# Machine-learning estimates for materials that may not exist

Calculations on amorphous Cu53Zr43Sr4 oxide with ML-r²SCAN+rVV10 (remark: a learned potential made the glass) yield an energy of formation of -2.62 eV atom⁻¹. With ML-r²SCAN+rVV10, we obtain for the (110) surface of RbCuBr3 in C2221 (from the bulk band edges) an ionization potential (IP) of 5.97 eV. Calculations on ZnCN2 in P21/c, No. 14 with ML-r²SCAN+rVV10 (remark: without LO-TO splitting) yield a highest phonon wavenumber at q = 0 (without LO–TO splitting) of 2178 cm⁻¹. Calculations on NbV5(001) surface in Cmmm, No. 65 with ML-r²SCAN yield an E_surf of 2.49 J/m². Calculations on Ti0.8Nb0.2O2.1/InSb with ML-r²SCAN with hybrid band edges (remark: a learned potential made the glass; this method failed a lab check) yield an electron tunneling barrier of 1.72 eV. With ML-HSE06, we obtain for Tl2Ce2O2TeSe in P4mm, No. 99 an estimated E_gap of 1.86 eV. With ML-HSE06 + spin-orbit coupling, we obtain for the Zn0.375Cd0.625S0.0625Se0.9375/InAlAs (In fraction 0.5625) heterojunction, coherently strained to (001)-oriented InP (remark: this method failed a lab check) a band offset CBM(In0.5625Al0.4375As) − CBM(Zn0.375Cd0.625S0.0625Se0.9375) of 0.32 eV. With ML-r²SCAN+rVV10 with HSE06 band edges, we obtain for a tetragonal InPS4 (100)/hexagonal MoS2 (0001) stack, coincidence cell 2 a band offset VBM(InPS4) − VBM(MoS2) of -1.67 eV. With ML-r²SCAN, we obtain for the (11-3) surface of SrSbO3 in P21/c an E_surf of 0.63 J/m². Calculations on Bi2AsS(10-14) surface in R-3m, No. 166 with ML-RPBE yield a DFT (RPBE) adsorption energy for N* of 1.30 eV. Calculations on Al(001) on TiO2-ended SrTiO3(001) (cubic perovskite structure) with ML-r²SCAN+rVV10 (remark: this method failed a lab check) yield a work of separation W_sep of 1.40 J/m². Calculations on Cu2CoNi in I41md, No. 109 with ML-r²SCAN yield a ΔH_f of 0.08 eV atom⁻¹. With ML-r²SCAN, we obtain for Ba2ZnGe2O7(110) surface in P-421m, No. 113 (from the bulk band edges) an ionization potential (IP) of 6.18 eV. With ML-HSE06 + spin-orbit coupling, we obtain for the SiGe (Ge fraction 0.1875)/Si heterojunction, coherently strained to (001)-oriented InP (remark: this method failed a lab check) a band offset CBM(Si) − CBM(Si0.8125Ge0.1875) of -0.08 eV. With ML-r²SCAN+rVV10, we obtain for BaLiLaTa6Br20 in P-31c, No. 163 a conduction-band effective mass of 9.6 m_e. With ML-r²SCAN+rVV10, we obtain for trigonal Co2AlSi2 (0001) covered by cubic ScPt (110) (remark: this method failed a lab check) a work of separation W_sep of 2.87 J/m². Calculations on Pt (111)/monolayer SnSe with ML-r²SCAN+rVV10 with HSE06 band edges (remark: this method failed a lab check) yield an electron Schottky barrier of 0.87 eV. With ML-r²SCAN, we obtain for the neutral V_Nb defect in Nb4Os4SnSb3 in P-43m, No. 215 (niobium-rich environment) a formation energy E_f of 2.88 eV. Calculations on Cs3SiTe3 in C2/m, No. 12 with ML-HSE06 yield an estimated E_gap of 2.48 eV. Calculations on the gallium–calcium anti-site defect pair in CaGa2C2 in P-3m1, No. 164 (charge: 0) with ML-r²SCAN yield an E_f (close antisite pair) of 4.55 eV. Calculations on OsSb2O7(010) surface in Cc, No. 9 with ML-r²SCAN+rVV10 yield a work function Φ of 6.42 eV. Calculations on the InGaAs (In fraction 0.5)/AlAsSb (Sb fraction 0.8125) heterojunction, coherently strained to (110)-oriented GaAs with ML-HSE06 + spin-orbit coupling (remark: this method failed a lab check) yield a band offset VBM(In0.5Ga0.5As) − VBM(AlAs0.1875Sb0.8125) of -0.38 eV. With ML-HSE06, we obtain for Ca2MgCoO4 in Amm2, No. 38 an estimated E_gap of 3.78 eV. With ML-r²SCAN, we obtain for the Mo host with B solute at T = 400 K a GB segregation free energy of -2.96 eV. Calculations on the SiO2/Ru3Bi interface with ML-r²SCAN (remark: a learned potential made the glass) yield an unrelaxed W_sep of 0.05 J/m². With ML-HSE06, we obtain for CaCu2S2(100) surface in Pnma, No. 62 (from the bulk band edges) an ionization potential (IP) of 4.26 eV. Calculations on FrLiSiF6 in P312, No. 149 with ML-r²SCAN yield a conduction-band effective mass of 0.55 m_e. Calculations on Sr2Mg3PtS7 in R-3, No. 148 (for T = 300 K) with ML-r²SCAN yield a lattice contribution to thermal conductivity in the isotopically pure limit of 1.78 W/mK. Calculations on amorphous Si57Ti43 oxide with ML-r²SCAN with HSE06's shift (remark: a learned potential made the glass; this method failed a lab check) yield an estimated Tauc bandgap E_g of 4.62 eV. With ML-r²SCANh, we obtain for Sr2TiTa2WO12 in P3 (remark: without LO-TO splitting) a highest phonon wavenumber at q = 0 (without LO–TO splitting) of 855 cm⁻¹. Calculations on ThPo2 in P-3m1, No. 164 with ML-r²SCAN+rVV10 yield a conduction-band effective mass of 0.95 m_e. With ML-r²SCAN, we obtain for Cu3In3Ga2P2S6 in P-42c, No. 112 a Tr(κ_L)/3 of the isotopically pure material at 300 K (BTE, r2SCAN functional) of 6.7 W/mK.